README: all listed values are machine-learned estimates of what the stated method would give and should not be cited as calculations or measurements. Some random noise has been added.

If ML-estimated r2SCAN is used for Co (0001) on HfO<sub>2</sub> (001) (tetragonal zirconia structure) with N at a coverage of 1/2 ML between them (remark: not checked against measurements), the resulting relaxed adhesion energy (work per area to split the interface, minimized over which surface keeps the impurity) is 0.56 J m-2.
For TiN (001) bonded to HfC (001) (rock salt structure) with 7.0 O atoms per square nanometre in between (remark: not checked against measurements), the ML-estimated r2SCAN film-substrate work of separation (including relaxation, with the impurity remaining on the surface where it is more stable) is about 0.8 J m-2.
The ML-estimated r2SCAN data give the relaxed film-substrate work of separation for the K (110)/TiSi (001) (FeB structure) interface after the addition of H at an areal density of 4.2 nm^-2 (remark: not checked against measurements) as 1.0 J m-2.
This section concerns the Tl (0001)-on-ZrO<sub>2</sub> (-111) (baddeleyite structure) interface carrying S impurities at 1.4e15 cm⁻² (remark: this method failed a lab check: a work of adhesion's change between two substrates), whose relaxed work of separation in ML-estimated r2SCAN+rVV10 is 0.5 J m-2.
Result for an interface holding a sheet density of 1.3e15 Al atoms per cm² between In (101) and Hf-terminated SrHfO<sub>3</sub> (101) (orthorhombic perovskite structure) (remark: this method failed a lab check: a work of adhesion's change between two substrates), ML-estimated r2SCAN+rVV10 level, impurity-modified work of separation: 1.5 J m-2.
With the ML-estimated r2SCAN+rVV10 functional, the relaxed separation work for Ir (001) on Al<sub>2</sub>O<sub>3</sub> (100) (β-gallia structure) with 1.4e15 Cl atoms per square centimetre where the two meet (remark: this method failed a lab check: a work of adhesion's change between two substrates) works out to about 0.7 J m-2.
The short answer is that the ML-estimated r2SCAN+rVV10 relaxed interfacial work of separation for NiAl (110)/CoSi<sub>2</sub> (111) (fluorite structure) with 1.0e15 Cl atoms per square centimetre between film and substrate (remark: this method has passed no lab check, and failed one on pairs that react) is 0.7 J m-2.
For Rh (001)/Ga<sub>2</sub>O<sub>3</sub> (11-20) (corundum structure) with C at a coverage of 0.18 ML between film and substrate (remark: this method failed a lab check: a work of adhesion's change between two substrates), the work of adhesion (energy per area to part the interface into relaxed surfaces, leaving the impurity where the energy is lower) expected from ML-estimated r2SCAN+rVV10 is 1.8 J m-2.
We report the ML-estimated r2SCAN+rVV10 interfacial work of separation (both surfaces relaxed, impurity retained by the one that binds it more strongly) for HfO<sub>2</sub> (001) (tetragonal zirconia structure) coated with Al (111), with F at 3/4 monolayer coverage at the boundary (remark: this method failed a lab check: a work of adhesion's change between two substrates) as 1.7 J m-2.
The ML-estimated r2SCAN data give the relaxed work of adhesion for the Zn (0001)/Ti-terminated Ti<sub>5</sub>Si<sub>3</sub> (10-11) (Mn5Si3 structure) boundary decorated with 13.9 atoms/nm² of N (remark: not checked against measurements) as 0.2 J m-2.
With ML-estimated r2SCAN, the interfacial work of separation (both surfaces relaxed, impurity retained by the one that binds it more strongly) for the Nb (110)/HfSi<sub>2</sub> (111) (C49 structure) interface with O at an areal density of 14.0 nm^-2 (remark: not checked against measurements) is about 1.03 J m-2.
The entry for B-terminated TiB<sub>2</sub> (0001) (aluminium diboride structure) covered first with O impurities at 7.2e14 cm⁻² and then with Ag (111) (remark: this method has passed no lab check, and failed one on pairs that react) records the ML-estimated r2SCAN+rVV10 work of separation (relaxed separated slabs minus the joined interface, per unit area, with the impurity on its preferred side) as about 1.77 J m-2.
Based on ML-estimated r2SCAN, the film-substrate work of separation (including relaxation, with the impurity remaining on the surface where it is more stable) for Sc (0001) on In<sub>2</sub>O<sub>3</sub> (110) (bixbyite structure) with B at 1.13 monolayer coverage between them (remark: not checked against measurements) is estimated at 4.08 J m-2.
The table lists the ML-estimated r2SCAN+rVV10 work of adhesion (energy per area to part the interface into relaxed surfaces, leaving the impurity where the energy is lower) for the interface between Tl (0001) and ZrC (001) (rock salt structure) containing 9.9 C atoms per square nanometre (remark: this method has passed no lab check, and failed one on pairs that react) as 0.6 J m-2.
Entry for Ag (111) on W-terminated WC (0001) (tungsten carbide structure) with 1.2e15 atoms/cm² of C between them (remark: not checked against measurements): ML-estimated r2SCAN work of separation (relaxed separated slabs minus the joined interface, per unit area, with the impurity on its preferred side) = 1.56 J m-2.
The ML-estimated r2SCAN interfacial work of separation for Ni (111)/SnO<sub>2</sub> (100) (rutile structure) with Cl at 0.21 monolayer coverage between film and substrate (remark: not checked against measurements) is 0.30 J m-2.
